Within ML-r2SCAN meta-GGA, CuSc₃GeN₅ (Pmmm) is found to have an E_form of -1.15 eV atom⁻¹.